Approximate values from a learned model for possibly hypothetical materials:

Within ML-r2SCAN+rVV10, selenium dibromide (P1) is found to have an electron density of states mass of 2.9 m_e.

Within ML-r2SCAN+rVV10, ReCs2Br6 (Fm-3m) is found to have an electron density of states mass of 2.44 m_e.

Within ML-DFT-r2SCAN, Sn2Li2GeSeS4 (Pm) is found to have an electron density of states mass of 0.77 m_e.

Within ML-r2SCAN+rVV10, Sn20H12Cd3Cl2O12 (P-1) is found to have an electron density of states mass of 1.65 m_e.